Crystal; Space group; Functional; Formation energy [eV/atom]
CoPb4Ta; P3m1; ML-r²SCAN; 0.13
AsN2Sb; I-42d; ML-r²SCAN; 0.26
BaLa2Zn24; P-1; ML-r²SCAN; -0.23
Bi2Hg3N4; C2/m; ML-r²SCAN+rVV10; 0.26